Formula	Space group	Case	Theory	Result
orthorhombic V2SiNi3B8	Immm, No. 71	(015) facet	ML-RPBE	adsorption energy of OH by RPBE -0.61 eV
RbFeIO6	P312	(0001) surface	an ML model of the study of adsorption in HSE06 (starting from r2SCAN's structures)	adsorption energy of F by HSE06 1.41 eV
TiVN3	Pnma	(101) surface	ML-RPBE	adsorption energy of H by RPBE -0.70 eV
hexagonal SmCo4Cu	P-6m2, No. 187	(0001) facet	ML-BEEF-vdW, on RPBE's structures	adsorption energy of H by BEEF-vdW -0.56 eV
FeRh7	Fm-3m	(111) surface	ML-RPBE	adsorption energy of OH by RPBE 0.21 eV
cubic NbW2Mo	F-43m, No. 216	(311) facet	ML-RPBE	adsorption energy of CO by RPBE -1.98 eV
hexagonal platinum digermanide	P6_222, No. 180	(20-23) facet	ML-RPBE	adsorption energy of O by RPBE 0.44 eV
orthorhombic Nb10FeCo2Si10	Pnma, No. 62	(001) facet	ML-RPBE	adsorption energy of O by RPBE -0.92 eV